Machine-learning estimates, not calculations

{"compound": "α-quartz germania", "space_group": "No. 152", "system": "diffusion of interstitial hydrogen, q = -1", "method": "ML-HSE06", "migration barrier [eV]": 0.68}
{"compound": "aluminum nitride", "system": "chlorine-zinc pair (Clᵢ–Zn_Al)", "method": "ML-HSE06", "remark": "shallow levels aren't counted", "(+1/0) level relative to the valence band maximum [eV]": 0.34}
{"compound": "3C-SiC", "space_group": "F-43m", "system": "In on Si's site next to P on Si's site", "method": "ML-HSE06", "E_bind ((In_Si–P_Si)× from In_Si′ + P_Si•, positive = bound) [eV]": 0.53}
{"compound": "beta-gallium(III) oxide", "space_group": "No. 12", "system": "gallium-molybdenum pair (Gaᵢ–Mo_Ga)", "method": "estimated HSE06", "E_bind ((Mo_Ga–Gaᵢ)•••• from Mo_Ga• + Gaᵢ•••, positive = bound) [eV]": -0.78}
{"compound": "rutile stannic oxide", "space_group": "No. 136", "system": "diffusion of the C_Sn-V_Sn complex, q = -4", "method": "ML-estimated r2SCAN", "migration barrier [eV]": 2.72}
{"compound": "zinc(II) oxide", "system": "zirconium-silicon pair (Zr_Zn–Si_Zn)", "method": "ML-predicted HSE06", "remark": "shallow levels aren't counted", "(+4/+2) level relative to the valence band maximum [eV]": 2.14}
{"compound": "h-boron nitride", "space_group": "No. 194", "system": "beryllium-selenium pair (Beᵢ–Se_N)", "method": "surrogate HSE06", "remark": "shallow levels aren't counted", "(0/-1) level relative to the valence band maximum [eV]": 5.18}
{"compound": "zirconium orthosilicate", "space_group": "No. 141", "system": "yttrium-magnesium pair (Y_Zr–Mg_Zr)", "method": "ML-HSE06", "remark": "shallow levels aren't counted", "(-1/-2) level relative to the valence band maximum [eV]": 1.39}
{"compound": "InP", "space_group": "F-43m", "system": "Nb migration by the interstitial mechanism, zinc-blende, charge +4", "method": "ML-estimated r2SCAN", "migration barrier [eV]": 2.09}
{"compound": "α-quartz silicon dioxide", "space_group": "No. 154", "system": "niobium-calcium pair (Nb_Si–Ca_Si)", "method": "ML-predicted HSE06", "remark": "shallow levels aren't counted", "(-2/-3) level relative to the valence band maximum [eV]": 7.62}
{"compound": "m-zirconium dioxide", "system": "chlorine-barium pair (Cl_O–Ba_Zr)", "method": "ML-estimated HSE06", "E_bind (neutral pair from neutral constituents, positive = bound) [eV]": 4.01}
{"compound": "gallium(III) nitride", "system": "niobium-fluorine pair (Nb_Ga–F_N)", "method": "ML-predicted HSE06", "remark": "shallow levels aren't counted", "(+2/+1) level relative to the valence band maximum [eV]": 2.35}
{"compound": "HZO", "space_group": "No. 7", "system": "sodium-barium pair (Na_Zr–Ba_Zr), an ordered alloy", "method": "estimated HSE06", "E_bind ((Ba_Zr–Na_Zr)′′′ from Ba_Zr′′ + Na_Zr′, positive = bound) [eV]": 0.8}
{"compound": "hafnon (hafnium orthosilicate)", "system": "rhenium-niobium pair (Re_Hf–Nb_Si)", "method": "ML-estimated HSE06", "E_bind (n-type limit, E_F = E_c, positive = bound) [eV]": 0.1}
{"compound": "rutile titania", "system": "fluorine-strontium pair (Fᵢ–Sr_Ti)", "method": "surrogate HSE06", "E_bind ((Sr_Ti–Fᵢ)′ from Sr_Ti× + Fᵢ′, positive = bound) [eV]": 1.07}
{"compound": "IGZO", "space_group": "No. 10", "system": "yttrium-aluminum pair (Y_In–Al_Zn), an ordered alloy", "method": "ML-HSE06", "E_bind ((Al_Zn–Y_In)• from Al_Zn• + Y_In×, positive = bound) [eV]": 0.05}
{"compound": "disilicon dinitride oxide", "space_group": "No. 36", "system": "yttrium-calcium pair (Y_Si–Ca_Si)", "method": "ML-HSE06", "E_bind (neutral pair from neutral constituents, positive = bound) [eV]": 1.27}
{"compound": "silicon", "system": "nickel-chlorine pair (Niᵢ–Clᵢ)", "method": "ML-estimated HSE06", "E_bind (neutral pair from neutral constituents, positive = bound) [eV]": 0.32}
{"compound": "α-aluminum oxide", "space_group": "No. 167", "system": "vacancy-niobium pair (V_Al–Nb_Al)", "method": "ML-predicted HSE06", "remark": "shallow levels aren't counted", "(+3/+2) level relative to the valence band maximum [eV]": 0.05}
{"compound": "cubic yttria", "system": "zinc-boron pair (Zn_Y–B_Y)", "method": "ML-HSE06", "remark": "shallow levels aren't counted", "(-1/-3) level relative to the valence band maximum [eV]": 5.23}
{"compound": "germanium", "system": "zinc-indium pair (Zn_Ge–In_Ge)", "method": "ML-estimated HSE06", "remark": "shallow levels aren't counted", "(-1/-2) level's depth below the conduction band minimum [eV]": 0.42}
{"compound": "WSe2", "space_group": "P63/mmc", "system": "Cd migration by the interstitial mechanism, bulk 2H, charge 0", "method": "ML-HSE06", "migration barrier [eV]": 1.18}
{"compound": "zinc(II) selenide", "system": "manganese-iron pair (Mnᵢ–Fe_Zn)", "method": "estimated HSE06", "E_bind (neutral pair from neutral constituents, positive = bound) [eV]": 0.43}
{"compound": "zinc-blende GaAs", "space_group": "F-43m", "system": "Nb on Ga's site next to Zr on Ga's site", "method": "ML-predicted HSE06", "E_bind ((Nb_Ga–Zr_Ga)••• from Nb_Ga•• + Zr_Ga•, positive = bound) [eV]": -0.51}
{"compound": "La2O3", "space_group": "P-3m1", "system": "I migration by the interstitial mechanism, hexagonal, charge -1", "method": "ML-r2SCAN", "migration barrier [eV]": 0.91}
{"compound": "copper(I) oxide", "space_group": "No. 224", "system": "vacancy-phosphorus pair (V_O–P_Cu)", "method": "ML-predicted HSE06", "E_bind (p-type limit, E_F = E_v, positive = bound) [eV]": 0.16}
{"compound": "bixbyite indium(III) oxide", "system": "titanium-barium pair (Ti_In–Ba_In)", "method": "estimated HSE06", "E_bind ((Ba_In–Ti_In)× from Ba_In′ + Ti_In•, positive = bound) [eV]": 0.68}
{"compound": "alpha-beryllia", "system": "potassium-boron pair (Kᵢ–B_Be)", "method": "surrogate HSE06", "remark": "shallow levels aren't counted", "(-2/-3) level relative to the valence band maximum [eV]": 8.42}
{"compound": "hafnia", "space_group": "No. 29", "system": "zirconium-lutetium pair (Zr_Hf–Lu_Hf)", "method": "estimated HSE06", "remark": "shallow levels aren't counted", "(0/-1) level's depth below the conduction band minimum [eV]": 5.52}
{"compound": "rhombohedral LAO", "system": "chlorine-iron pair (Clᵢ–Fe_Al)", "method": "ML-predicted HSE06", "E_bind ((Fe_Al–Clᵢ)′ from Fe_Al× + Clᵢ′, positive = bound) [eV]": 0.54}
{"compound": "YOF", "space_group": "R-3m", "system": "Mn migration by the interstitial mechanism, rhombohedral, charge +3", "method": "ML-estimated r2SCAN", "migration barrier [eV]": 1.98}
{"compound": "aluminum arsenide", "system": "diffusion of the W_Al-V_Al complex, q = -2", "method": "surrogate r2SCAN", "migration barrier [eV]": 2.2}